Surrogate-model predictions

trigonal Ti₃O(101̄0)/hexagonal Ta₂GaC(0001) interface by ML-predicted r2SCAN+rVV10 → work of separation 4.18 J/m²
cubic V₃Si(100)/trigonal La₂O₃(0001) interface by ML-predicted r2SCAN+rVV10 (remark: this method failed a lab check: work of separation) → work of separation 1.94 J/m²
cubic Ca(111)/tetragonal PdHg(111) interface by ML-predicted r2SCAN+rVV10 → work of separation 2.56 J/m²
hexagonal TaSi₂(0001)/rhombohedral BaGeF₆(112̄0) interface by ML-predicted r2SCAN+rVV10 (remark: this method failed a lab check: work of separation) → work of separation 0.75 J/m²
I-4 Ti3Ge(101) on Fm-3m Ag(111) by ML-predicted r2SCAN+rVV10 → work of separation 2.44 J/m²
hexagonal Nb₂GaC(0001)/hexagonal PtSn(101̄0) interface by ML-predicted r2SCAN+rVV10 → work of separation 3.31 J/m²
trigonal Ni₂In₃(0001)/hexagonal MgB₂(101̄0) interface by ML-predicted r2SCAN+rVV10 → work of separation 2.19 J/m²
Fm-3m ZrB12(100) on P42/nmc HfO2(001) by ML-predicted r2SCAN+rVV10 (remark: this method failed a lab check: work of separation) → work of separation 2.16 J/m²
tetragonal GeO₂(100)/cubic ZnSe(100) interface by ML-predicted r2SCAN+rVV10 → work of separation 0.4 J/m²
I4/mcm Fe2B(001) on Fm-3m ScN(100) by ML-predicted r2SCAN+rVV10 (remark: this method failed a lab check: work of separation) → work of separation 1.93 J/m²
orthorhombic Ni₂Si(101)/orthorhombic CoB(110) interface by ML-predicted r2SCAN+rVV10 → work of separation 4.59 J/m²
cubic NbO(100)/trigonal CaMg₂As₂(101̄1) interface by ML-predicted r2SCAN+rVV10 (remark: this method failed a lab check: work of separation) → work of separation 1.34 J/m²
monoclinic TiO(201̄)/cubic CaS(100) interface by ML-predicted r2SCAN+rVV10 (remark: this method failed a lab check: work of separation) → work of separation 0.7 J/m²
rhombohedral PdCoO₂(011̄2)/hexagonal VB₂(101̄1) interface by ML-predicted r2SCAN+rVV10 → work of separation 2.31 J/m²
α-Ta(110)/orthorhombic SrZnO₂(001) interface by ML-predicted r2SCAN+rVV10 (remark: this method failed a lab check: work of separation) → work of separation 3.45 J/m²
L12 NbRh₃(111)/cubic ZrIr₃(100) interface by ML-predicted r2SCAN+rVV10 → work of separation 5.21 J/m²
film of Pb(111) on WO₂(100) by ML-predicted r2SCAN+rVV10 (remark: this method has passed no lab check, and failed one on pairs that react) → work of separation 0.8 J/m²
R-3c Zr3O(10-11) on Fm-3m Rh2P(100) by ML-predicted r2SCAN+rVV10 → work of separation 4.75 J/m²
cubic InP(100)/tetragonal Cu₂ZnSiTe₄(001) interface by ML-predicted r2SCAN+rVV10 → work of separation 1.31 J/m²
Pm-3m Na3OCl(110) on Fd-3m C(110) by ML-predicted r2SCAN+rVV10 → work of separation 0.71 J/m²
P63/m Sr3GaN3(0001) on Cmcm AgCuS(001) by ML-predicted r2SCAN+rVV10 → work of separation 1.75 J/m²
film of Ce(001) on Nb₂O₅(110) by ML-predicted r2SCAN+rVV10 (remark: this method failed a lab check: a work of adhesion's change between two substrates) → work of separation 3.05 J/m²
cubic LaPd₃(110)/cubic MgAu(110) interface by ML-predicted r2SCAN+rVV10 → work of separation 2.75 J/m²
hexagonal MoP(0001)/hexagonal La₁₀Si₈O₃(101̄0) interface by ML-predicted r2SCAN+rVV10 → work of separation 3.23 J/m²